Throughout this document, values are a machine-learned model's estimates of what the named functional would produce, not calculations or measurements. Some random noise has been added.

What does ML-r2SCAN give for the work of separation after relaxation of the Nb(110)/S-ended Ti2SC(0001) (211 MAX structure) interface after the addition of 4.5e14 atoms/cm² of Si (remark: not checked against measurements)? 0.88 J/m2.
The ML-HSE06 result for the binding energy (drop in energy from two distant neutral defects to one neutral pair) of wurtzite AlN containing the B interstitial and the Ag interstitial as nearest neighbours is about 1.1 eV.
The ML-HSE06 result for the binding energy (energy released when two neutral defects form a neutral pair) of a complex of a single Ag interstitial and the Re_Si substitutional defect at nearest-neighbour separation in silicon is 2.8 eV.
The ML-HSE06 defect-defect binding energy for substitutional Na and the F interstitial in adjacent positions in the Ge lattice (remark: all defects neutral) is 1.8 eV.
Checked the ML-r2SCAN segregation energy for the N interstitial at the buried interface of Tl (hcp)-covered SiGe(001) (remark: an idealized interface) and got -1.39 eV.
Q: What is the ML-r2SCAN interfacial dopant segregation energy for the amorphous PrYO3/Ge(001) heterointerface hosting As substituting for Ge (remark: an idealized interface; a learned potential made the glass)? A: -0.6 eV.
